Estimates, from a fitted model

Columns: ML-estimated ΔH_f [eV/atom]; ML-estimated Debye temperature [kelvin]; ML-estimated atomic volume [Å³]; ML-estimated thermal conductivity κ [W/(m K)]
EuSCl [P4/nmm]: -2.35 251 23.0 2.0
FeMoSe4: -0.46 206 21.3 4.3
FeSi9N13: -1.20 898 10.81 21
NBr3: 0.20 121 29.6 1.3
NiTe6S13: -0.06 197 25.1 1.5
BaMnB6O12: -2.65 469 10.96 3.5
BaLaY2Br7: -2.05 169 33.0 0.61
SnGe2Se6 [R3]: -0.36 175 28.1 1.3